yeah Al6Pd6Si4Sr3 has an ML-estimated specific resistance of 55 μΩ·cm
Per our discussion, La0.35Lu0.65As (Fm-3m) has an ML-estimated electrical resistivity of 31.6 μΩ cm.